Compound  Space group  Case  Theory  Remark  Result
amorphous K72Al28 oxide  -  -  ML-r2SCAN+rVV10  a learned potential made the glass  density 2.9 g/cm³
(10-1)-oriented Y8Ti2O15 surface  No. 15  -  ML-r2SCAN  -  surface energy 1.2 J/m²
CdFeIrO6  No. 55  -  ML-r2SCAN+U  -  mean electron mass 2.4 electron masses
Al0.75Ga0.25As0.5625Sb0.4375/Ge0.8125Si0.1875 heterostructure, coherently strained to (001)-oriented InP  -  -  ML-HSE06 + spin-orbit coupling  this method failed a lab check  hole barrier from the first layer into the second -0.6 eV
PdNa4I2  No. 87  -  ML-r2SCAN+rVV10  -  shear modulus 8 GPa
Zr5Ir2Bi  I4/mcm  -  ML-r2SCAN  -  shear modulus 38 GPa
MnFeB2O5  P-1  -  ML-r2SCAN  -  mean electron mass 1.5 electron masses
Fr4Ni3F10  Cmce  -  ML-HSE06  -  predicted band gap 5.9 eV
(201)-oriented W3Al2Si4 surface  No. 5  -  ML-r2SCAN  -  work function 4.5 eV
(001)-oriented K3Pr(PO4)2 surface  No. 11  from the bulk band edges  ML-HSE06  4f levels left out  ionization potential 5.9 eV
cation-ordered rock-salt Li3NbO4 (110)/cubic GaN (110) heterointerface  -  -  ML-r2SCAN+rVV10 with HSE06 band edges  -  valence offset (film less substrate) -1.8 eV
(010)-oriented AlSiCN surface  No. 26  -  ML-r2SCAN  -  ionization potential 4.7 eV
cubic TlBr (110)/cubic BAs (110)  -  -  ML-r2SCAN+rVV10  this method failed a lab check  work of separation 0.5 J/m²
Ta6Al4Cu5  Pmm2  -  ML-r2SCAN  -  bulk modulus 179 GPa
amorphous Al52Zr32Hf16 oxide  -  -  ML-r2SCAN with HSE06's shift  a learned potential made the glass; this method failed a lab check  predicted Tauc gap 5.5 eV
Cr3W on amorphous SiO2  -  -  ML-r2SCAN  a learned potential made the glass  unrelaxed work of separation 1.9 J/m²